ML estimates for real and hypothetical materials:

YP<sub>7</sub> in I4/mmm
functional: ML-r2SCAN
B<sub>0</sub>: 70 GPa

C<sub>4</sub>H<sub>16</sub>Cl<sub>2</sub>N<sub>8</sub>NiS<sub>4</sub> in I4
functional: ML-r2SCAN+rVV10
hole mass: 13 m_e